A fitted model's guesses.

CuZn(110) on Sn-ended CaSnO3(010) (orthorhombic perovskite structure) by ML-r²SCAN+rVV10 (remark: this method failed a lab check) -> work of interfacial separation per unit area 1.54 J/m2
vanadium (110) deposited on calcium titanate (100) by ML-r²SCAN+rVV10 (remark: this method failed a lab check) -> work of interfacial separation per unit area 2.62 J/m2
Os(0001) on Sn-ended CaSnO3(010) (orthorhombic perovskite structure) by ML-r²SCAN+rVV10 (remark: this method failed a lab check) -> work of interfacial separation per unit area 2.44 J/m2
yttrium (0001) deposited on BaO-terminated barium titanate (001) by ML-r²SCAN+rVV10 (remark: this method failed a lab check) -> work of interfacial separation per unit area 1.32 J/m2
palladium (111) deposited on Mo-terminated molybdenum diboride (0001) by ML-r²SCAN+rVV10 (remark: this method failed a lab check) -> work of interfacial separation per unit area 5.12 J/m2
bismuth (0001) deposited on MoSi-terminated trimolybdenum silicide (001) by ML-r²SCAN+rVV10 (remark: this method failed a lab check) -> work of interfacial separation per unit area 1.58 J/m2
vanadium (110) deposited on platinum silicide (111) by ML-r²SCAN+rVV10 (remark: this method failed a lab check) -> work of interfacial separation per unit area 4.25 J/m2
Mo(110) on Bi2O3(010) (bismite structure) by ML-r²SCAN+rVV10 (remark: this method failed a lab check) -> work of interfacial separation per unit area 1.88 J/m2
Pb(001) on Si3N4(0001) (β-silicon nitride structure) by ML-r²SCAN+rVV10 (remark: this method failed a lab check) -> work of interfacial separation per unit area 0.63 J/m2
Al3Sc(111) on SrMoO4(112) (scheelite structure) by ML-r²SCAN+rVV10 (remark: this method failed a lab check) -> work of interfacial separation per unit area 0.91 J/m2
Mg(0001) on Ni2Si(210) (Co2Si structure) by ML-r²SCAN+rVV10 (remark: this method failed a lab check) -> work of interfacial separation per unit area 2.41 J/m2
iridium (111) deposited on Si-terminated trimolybdenum silicide (110) by ML-r²SCAN+rVV10 (remark: this method failed a lab check) -> work of interfacial separation per unit area 4.52 J/m2
rhodium (111) deposited on Ta-terminated tungsten carbide-structured tantalum nitride (10−11) by ML-r²SCAN+rVV10 (remark: this method failed a lab check) -> work of interfacial separation per unit area 5.36 J/m2
gallium (010) deposited on diniobium carbide (0001) by ML-r²SCAN+rVV10 (remark: this method failed a lab check) -> work of interfacial separation per unit area 3.65 J/m2
barium (110) deposited on vanadium carbide (110) by ML-r²SCAN+rVV10 (remark: this method failed a lab check) -> work of interfacial separation per unit area 2.52 J/m2
Cu(001) on LaOBr(001) (matlockite structure) by ML-r²SCAN+rVV10 (remark: this method failed a lab check) -> work of interfacial separation per unit area 0.44 J/m2